Machine-learning estimates, not calculations

2H-molybdenum disulfide (space group No. 194), potassium-on-molybdenum substitution adjacent to a tungsten-on-molybdenum substitution (K$_{\mathrm{Mo}}$–W$_{\mathrm{Mo}}$)
functional: surrogate HSE06
complex binding energy (isolated defects minus complex) for K$_{\mathrm{Mo}}$′′′ + W$_{\mathrm{Mo}}^{×}$ → (K$_{\mathrm{Mo}}$-W$_{\mathrm{Mo}}$)′′′: -0.03 eV

gallium arsenide, arsenic-on-gallium antisite defect adjacent to interstitial lithium (As$_{\mathrm{Ga}}$–Li$_{\mathrm{i}}$)
functional: ML-estimated HSE06
complex binding energy (isolated defects minus complex) for E$_{F}$ at midgap: 0.14 eV

disilicon dinitride oxide (space group No. 36), carbon-on-nitrogen substitution adjacent to a copper-on-silicon substitution (C$_{\mathrm{N}}$–Cu$_{\mathrm{Si}}$)
functional: ML-predicted HSE06
remark: shallow levels aren't counted
E(+1/0) - E$_{VBM}$: 1.02 eV

HfSiO4 (space group I41/amd), Cd on Si's site next to a vacancy of O
functional: estimated HSE06
complex binding energy (isolated defects minus complex) for Cd$_{\mathrm{Si}}$′ + V$_{\mathrm{O}}^{••}$ → (Cd$_{\mathrm{Si}}$-V$_{\mathrm{O}}$)$^{•}$: 2.55 eV

bixbyite indium oxide, aluminum-on-indium substitution adjacent to interstitial hydrogen (Al$_{\mathrm{In}}$–H$_{\mathrm{i}}$)
functional: ML-predicted HSE06
complex binding energy (isolated defects minus complex) for Al$_{\mathrm{In}}^{×}$ + H$_{\mathrm{i}}^{•}$ → (Al$_{\mathrm{In}}$-H$_{\mathrm{i}}$)$^{•}$: 0.23 eV

wurtzite BeO (space group P63mc), F on O's site next to Sb on Be's site
functional: surrogate HSE06
remark: shallow levels aren't counted
E$_{CBM}$ - E(-2/-4): 0.54 eV

alpha-quartz SiO2 (space group P3221), vacancy of O next to interstitial F
functional: ML-predicted HSE06
complex binding energy (isolated defects minus complex) for V$_{\mathrm{O}}^{••}$ + F$_{\mathrm{i}}$′ → (V$_{\mathrm{O}}$-F$_{\mathrm{i}}$)$^{•}$: 4.79 eV

β-silicon carbide, gold-on-carbon substitution adjacent to the silicon vacancy (Au$_{\mathrm{C}}$–V$_{\mathrm{Si}}$)
functional: ML-predicted HSE06
remark: shallow levels aren't counted
E(+1/0) - E$_{VBM}$: 0.89 eV

romarchite (tin monoxide), cadmium-on-tin substitution adjacent to the oxygen self-interstitial (Cd$_{\mathrm{Sn}}$–O$_{\mathrm{i}}$)
functional: surrogate HSE06
complex binding energy (isolated defects minus complex) for Cd$_{\mathrm{Sn}}^{×}$ + O$_{\mathrm{i}}^{×}$ → (Cd$_{\mathrm{Sn}}$-O$_{\mathrm{i}}$)$^{×}$: 0.24 eV

rhombohedral lithium tantalate (space group No. 161), migration of the lanthanum interstitial, q = +3
functional: ML-predicted r2SCAN
migration barrier: 2.97 eV

ordered Hf$_{0.5}$Zr$_{0.5}$O$_{2}$ (space group No. 7), silver-on-hafnium substitution adjacent to a zinc-on-zirconium substitution (Ag$_{\mathrm{Hf}}$–Zn$_{\mathrm{Zr}}$), ordered alloy
functional: surrogate HSE06
remark: shallow levels aren't counted
E(+1/0) - E$_{VBM}$: 0.53 eV

A-type lanthanum oxide, sodium-on-lanthanum substitution adjacent to interstitial carbon (Na$_{\mathrm{La}}$–C$_{\mathrm{i}}$)
functional: estimated HSE06
remark: shallow levels aren't counted
E(-2/-3) - E$_{VBM}$: 4.04 eV

zinc-blende ZnS, carbon-on-zinc substitution adjacent to the zinc vacancy (C$_{\mathrm{Zn}}$–V$_{\mathrm{Zn}}$)
functional: ML-predicted HSE06
remark: shallow levels aren't counted
E$_{CBM}$ - E(+2/0): 3.05 eV

beta-gallium oxide (space group No. 12), gallium-on-oxygen antisite defect adjacent to a nitrogen-on-oxygen substitution (Ga$_{\mathrm{O}}$–N$_{\mathrm{O}}$)
functional: ML-estimated HSE06
complex binding energy (isolated defects minus complex) for neutral defects: 2.25 eV

hexagonal boron nitride, niobium-on-boron substitution adjacent to the nitrogen vacancy (Nb$_{\mathrm{B}}$–V$_{\mathrm{N}}$)
functional: surrogate HSE06
remark: shallow levels aren't counted
E$_{CBM}$ - E(-1/-2): 0.06 eV

gallium nitride, magnesium-on-gallium substitution adjacent to a titanium-on-gallium substitution (Mg$_{\mathrm{Ga}}$–Ti$_{\mathrm{Ga}}$)
functional: ML-estimated HSE06
complex binding energy (isolated defects minus complex) for E$_{F}$ at the CBM: 0.26 eV

m-hafnium oxide, molybdenum-on-hafnium substitution adjacent to the oxygen self-interstitial (Mo$_{\mathrm{Hf}}$–O$_{\mathrm{i}}$)
functional: ML-predicted HSE06
remark: shallow levels aren't counted
E(+3/+2) - E$_{VBM}$: 0.43 eV

diamond (carbon), indium at a substitutional site adjacent to interstitial hydrogen (In$_{\mathrm{C}}$–H$_{\mathrm{i}}$)
functional: ML-predicted HSE06
complex binding energy (isolated defects minus complex) for E$_{F}$ at the VBM: 1.59 eV

InGaZnO4 (space group P2/m), Fe on In's site next to Re on Zn's site, an ordered alloy
functional: surrogate HSE06
complex binding energy (isolated defects minus complex) for Fe$_{\mathrm{In}}^{×}$ + Re$_{\mathrm{Zn}}^{••}$ → (Fe$_{\mathrm{In}}$-Re$_{\mathrm{Zn}}$)$^{••}$: 0.27 eV

zinc telluride, migration of the selenium interstitial, q = 0
functional: surrogate r2SCAN
migration barrier: 0.65 eV

θ-alumina, yttrium-on-aluminum substitution adjacent to interstitial beryllium (Y$_{\mathrm{Al}}$–Be$_{\mathrm{i}}$)
functional: ML-predicted HSE06
remark: shallow levels aren't counted
E(+2/0) - E$_{VBM}$: 4.84 eV

monoclinic ZrO2 (space group P21/c), Se on O's site next to Y on Zr's site
functional: ML-HSE06
complex binding energy (isolated defects minus complex) for Se$_{\mathrm{O}}^{••••}$ + Y$_{\mathrm{Zr}}^{•}$ → (Se$_{\mathrm{O}}$-Y$_{\mathrm{Zr}}$)$^{•••••}$: 1.22 eV

2H-tungsten diselenide, titanium-on-tungsten substitution adjacent to the tungsten vacancy (Ti$_{\mathrm{W}}$–V$_{\mathrm{W}}$)
functional: surrogate HSE06
complex binding energy (isolated defects minus complex) for neutral defects: 0.89 eV

gallium phosphide, fluorine-on-phosphorus substitution adjacent to a tantalum-on-gallium substitution (F$_{\mathrm{P}}$–Ta$_{\mathrm{Ga}}$)
functional: ML-estimated HSE06
complex binding energy (isolated defects minus complex) for F$_{\mathrm{P}}$′′ + Ta$_{\mathrm{Ga}}^{×}$ → (F$_{\mathrm{P}}$-Ta$_{\mathrm{Ga}}$)′′: 1.31 eV

β-silicon nitride, magnesium-on-silicon substitution adjacent to interstitial iron (Mg$_{\mathrm{Si}}$–Fe$_{\mathrm{i}}$)
functional: estimated HSE06
complex binding energy (isolated defects minus complex) for neutral defects: 5.03 eV

diamond cubic Si (space group Fd-3m), O on Si's site next to Se on Si's site
functional: ML-HSE06
complex binding energy (isolated defects minus complex) for neutral defects: 2.54 eV

zinc selenide, migration of the fluorine interstitial, q = +1
functional: ML-r2SCAN
migration barrier: 0.98 eV

garnet YAG (space group No. 230), migration of the antimony interstitial, q = -1
functional: ML-estimated r2SCAN
migration barrier: 0.71 eV

anatase (titanium dioxide), barium-on-titanium substitution adjacent to the oxygen vacancy (Ba$_{\mathrm{Ti}}$–V$_{\mathrm{O}}$)
functional: ML-estimated HSE06
complex binding energy (isolated defects minus complex) for Ba$_{\mathrm{Ti}}^{×}$ + V$_{\mathrm{O}}^{••}$ → (Ba$_{\mathrm{Ti}}$-V$_{\mathrm{O}}$)$^{••}$: 0.71 eV

rutile SnO2 (space group P42/mnm), K on Sn's site next to Sc on Sn's site
functional: ML-estimated HSE06
complex binding energy (isolated defects minus complex) for K$_{\mathrm{Sn}}$′ + Sc$_{\mathrm{Sn}}$′ → (K$_{\mathrm{Sn}}$-Sc$_{\mathrm{Sn}}$)′′: 0.69 eV

wurtzite AlN (space group P63mc), P on N's site next to Zn on Al's site
functional: ML-estimated HSE06
remark: shallow levels aren't counted
E(0/-1) - E$_{VBM}$: 1.91 eV

alpha-calcium fluoride, lithium-on-calcium substitution adjacent to the calcium vacancy (Li$_{\mathrm{Ca}}$–V$_{\mathrm{Ca}}$)
functional: surrogate HSE06
remark: shallow levels aren't counted
E(-2/-3) - E$_{VBM}$: 2.6 eV